Note: every value here is a machine-learned estimate of the named method's result; none was calculated or measured. Some random noise has been added.

ML-estimated r²SCAN+rVV10 predicts the relaxed separation work (lower of the values for leaving the impurity on the film or on the substrate) for the W(110)/B-terminated HfB2(0001) interface after the addition of 14.1 atoms of C per square nanometre (remark: this method has passed no lab check, and failed one on pairs that react) to be 2.8 J/m^2.
We report the ML-estimated HSE06 pairing energy (energy released on pairing) for neutral defects for In on Hf's site next to Pd on Hf's site in HfZrO4 (Pc, an ordered alloy) as 0.6 eV.
Going by ML-estimated HSE06, the binding energy E_b (neutral pair from neutral constituents, positive = bound) for Al at an interstitial site neighboring S at an interstitial site in cubic BAs (F-43m) should be 1.3 eV.
For reference, the ML-estimated HSE06 pair dissociation energy (energy needed to split the neutral pair into isolated neutral defects) for substitutional Ni on the Te site paired with H on the Mo sublattice at nearest-neighbour distance in single-layer MoTe2 is 2.12 eV.
With the ML-estimated HSE06 functional, the binding energy (positive if they attract) (between neutral defects) for the Cu_Si–Zn_Ge center in zinc-blende Si0.5Ge0.5 (ordered mixed crystal) works out to about 0.84 eV.
As for Au(001) deposited over P at 0.56 monolayer coverage on OsO2(110) (remark: this method has passed no lab check, and failed one on pairs that react), the relaxed separation work (lower of the values for leaving the impurity on the film or on the substrate) with ML-estimated r²SCAN+rVV10 comes out at 1.77 J/m^2.
Checked the ML-estimated r2SCAN bulk-to-interface transfer energy (dopant energy at the best interface site minus that in the semiconductor) for the Mo_i defect at the buried interface of Cr3Si-covered Si(110) (remark: an idealized interface) and got -2.3 eV.
We report the ML-estimated r2SCAN film-substrate work of separation (including relaxation, with the impurity remaining on the surface where it is more stable) for the Sn(100)/ReB2(11-20) junction incorporating 13.4 atoms/nm² of N (remark: not checked against measurements) as 0.8 J/m^2.
Note that the ML-estimated HSE06 neutral-interstitial binding energy for the complex formed when an interstitial Fe atom joins a vacant site bordered by four Be in substitutional positions in elemental silicon (Si) is about 2.1 eV.
ML-estimated r2SCAN puts the segregation energy (dopant energy at the best interface site minus that inside the semiconductor) for a single O interstitial at the boundary between Si(001) and a film of TaPt2 (remark: an idealized interface) at -0.9 eV.
ML-estimated HSE06 predicts the binding energy Eb for neutral pair from neutral constituents (positive if bound) for the Na(i)–N(C) complex in 4H-silicon carbide to be 1.3 eV.
Density functional theory with ML-estimated r2SCAN puts the energy of segregation (dopant at the optimal interface site minus dopant in the semiconductor) for the PtGa2/Ge(111) heterointerface hosting a single P atom replacing Ge (remark: an idealized interface) at -1.2 eV.
The binding energy (positive if they attract) (between neutral defects) for B on Ge's site next to Hf on Si's site in zinc-blende SiGe (F-43m, an ordered alloy), according to ML-estimated HSE06, is about 0.7 eV.
Evaluating the relaxed work of separation (impurity left on the energetically preferred surface) for the interface between Ca(001) and WC-terminated W2C(110) containing C at a coverage of 2.00 ML (remark: not checked against measurements) with ML-estimated r2SCAN gives about 1.5 J/m^2.
ML-estimated r2SCAN best-site segregation energy (interface minus semiconductor interior) for a single Sn atom replacing Si in the interfacial region of Eu (bcc)/Si(001) (remark: an idealized interface): -2.4 eV.
